Estimated by a model fitted to DFT

Calculations on the Ge_Si-Na_Si pair in beta-Si3N4 with estimated HSE06 yield a fixed-charge binding energy (q = 0) of 0.21 eV.

Calculations on the Br_O-Cu_Ti complex in tetragonal SrTiO3 (I4/mcm) with ML-predicted HSE06 yield a defect-pair binding energy for Br_O(+3) + Cu_Ti(0) → Br_O–Cu_Ti(+3) of 1.14 eV.

Calculations on the Ba_C-I_Si complex in 4H-SiC with surrogate HSE06 yield a binding energy of the complex formed via Ba_C(-2) + I_Si(0) → Ba_C–I_Si(-2) of 1.73 eV.

Calculations on interstitially diffusing Ta, q = +3 in α-Al2O3 with ML-r2SCAN yield a rate-limiting migration barrier of 3.35 eV.

Calculations on the V_N defect immediately neighbouring the Ag-on-Al substitution in wurtzite AlN (P63mc) with ML-estimated HSE06 (remark: shallow levels aren't counted) yield a transition level below conduction band (-1/-2) of 0.3 eV.

Calculations on F at an interstitial site next to a single Re atom replacing Si in α-quartz SiO2 with ML-estimated HSE06 (remark: shallow levels aren't counted) yield a -1/-2 thermodynamic level below the CBM of 0.5 eV.

Calculations on an interstitial N atom with the Te-on-O substitution as its nearest neighbour in monoclinic HfO2 (P21/c) with ML-estimated HSE06 yield a binding energy for E_F pinned at the host's own trapped hole's level of -3.19 eV.

Calculations on I on the N site next to a Be_i interstitial in wurtzite GaN with ML-estimated HSE06 yield a binding energy (attraction positive) for I_N(0) + Be_i(+2) + 2 e⁻ → I_N–Be_i(0) of 0.59 eV.

Calculations on I substituting P and migrating via a P vacancy [+3] in zinc-blende InP with ML-r2SCAN yield a long-range migration barrier of 2.42 eV.

With ML-estimated r2SCAN, we obtain for Ba_Sc with a neighbouring V_Sc in charge state -4 in Sc2O3 (bixbyite) a migration barrier of 2.77 eV.

Calculations on Fe on Hf's site next to Y on Hf's site in Hf0.5Zr0.5O2 in hafnia's polar orthorhombic form, with Hf and Zr in alternate (001) planes with ML-predicted HSE06 yield a complex binding energy for total charge -4 of -0.36 eV.

With ML-estimated HSE06, we obtain for the nearest-neighbour configuration of a single O interstitial and Ga at an interstitial site in β-Ga2O3 (remark: shallow levels aren't counted) an energy of the +3/+1 transition above the valence band top of 1.72 eV.

With ML-HSE06, we obtain for the C_B-Fe_i complex in cubic BN a fixed-charge binding energy for C_B(+1) + Fe_i(+2) → C_B–Fe_i(+3) of -1.24 eV.

Calculations on the nearest-neighbour pair of one Ga atom in place of a host Zn atom and Ti occupying one Zn site in wurtzite ZnO with surrogate HSE06 yield a pair binding energy at total charge +2 of -0.51 eV.

With ML-predicted HSE06, we obtain for a complex of an extra Fe atom between lattice sites and Ni at an interstitial site at nearest-neighbour separation in diamond cubic Si a pair binding energy (Fe_i(0) + Ni_i(0) → Fe_i–Ni_i(0)) of 0.18 eV.

Calculations on the Lu_Ti-S_O complex in rutile TiO2 (P42/mnm) with ML-HSE06 (remark: shallow levels aren't counted) yield a transition level above valence band (+5/+3) of 1.21 eV.